crystal; symmetry; method; m* (hole polaron) [m0]
Cd₇SnP₁₆; P1; ML-r²SCAN+rVV10 and r²SCAN; 0.58
Sr₃B₂MoO₉; P3̄m1; ML-r2SCAN; 6.6
RbPSe₆; Pca2₁; ML-r²SCAN+rVV10 and r²SCAN; 2.98
Al₂B₄Te₂SeS₆; I4₁md; ML-r²SCAN+rVV10 and r²SCAN; 1.06
Zn2SnGeAs4; I-4; ML-r2SCAN; 0.242
Ba₃Sr₂Al₆Zn₂P₉; P2₁/m; ML-r2SCAN; 1.17
HgGaPS; R3m; ML-r2SCAN; 0.48
LiZnAs; F-43m; ML-r2SCAN; 0.38
AlIn3Ga2Cu4Te10; P1; ML-r²SCAN+rVV10 and r²SCAN; 0.341
Al₂AsN; R3m; ML-r²SCAN+rVV10 and r²SCAN; 0.69
GaNbO4; C2/m; ML-r2SCAN; 10.5
BaCoScTe₃; Cmcm; ML-r²SCAN+rVV10 and r²SCAN; 0.92
GaAl₂As₃; Cc; ML-r²SCAN+rVV10 and r²SCAN; 0.48
Ge₄SeS₃; Cm; ML-r²SCAN+rVV10 and r²SCAN; 0.81
Sr₃ZnPtO₆; R3̄c; ML-r2SCAN; 5.6
marrite (AgPbAsS₃); -; ML-r²SCAN+rVV10 and r²SCAN; 1.60
MgGaAsS; R3m; ML-r2SCAN; 0.59
C₄H₅N₉Zn; P2₁/c; ML-r2SCAN; 11.7
La₃AgSnSe₇; P6₃; ML-r2SCAN; 1.05
Si₇H₆N₄Zn; C2/c; ML-r²SCAN+rVV10 and r²SCAN; 2.75
K₂Li₂GeS₄; R3̄; ML-r2SCAN; 3.9
MgP₂H₃₄C₂₀Cl₂O₁₁; P1̄; ML-r2SCAN; 13.3
ZnSCF; R3m; ML-r2SCAN; 2.02
Ag2InAlTe4; I-4; ML-r²SCAN+rVV10 and r²SCAN; 0.319
K₂Cu₂GeSe₄; P2/c; ML-r2SCAN; 2.45
La₂PuSe₅; Pnma; ML-r²SCAN+rVV10 and r²SCAN; 0.73
Ca₂OS; I4̄2d; ML-r2SCAN; 3.32
SrY2PoB16Se19; I-4m2; ML-r2SCAN; 1.01
Cd2SnGeAs4; I-4; ML-r2SCAN; 0.187
LiHgInSe₃; Cm; ML-r²SCAN+rVV10 and r²SCAN; 0.79
Ca₈AsP₃S₂; Pbca; ML-r²SCAN+rVV10 and r²SCAN; 1.36
Rb₂CdGe; Cmcm; ML-r2SCAN; 1.17